Values estimated by a neural network:

When a GaSb/AlP heterostructure, strained to GaSb (001) is calculated with ML-HSE06 + SOC (remark: this method failed a lab check), the electron barrier from GaSb into AlP is -0.51 eV.
When a neutral Ni monovacancy in NiY$_{4}$OTe$_{6}$ [P6$_{3}$mc] (nickel-rich environment) is calculated with ML-DFT-r2SCAN, the energy of formation is 0.39 eV.